# Output of a DFT surrogate (not simulated directly)

Within ML-r2SCAN with HSE06 band edges, β-Ga₂O₃(2̄01) covered by MoIr₃ (remark: this method failed a lab check) is found to have a ΦBn of 0.72 eV.